Machine-learning estimates, not calculations

ML-predicted r²SCAN+rVV10 gives P63/mcm Zr5Ge3(0001) on P6/mmm TiB2(0001) a work of separation W_sep of 4.75 J/m2.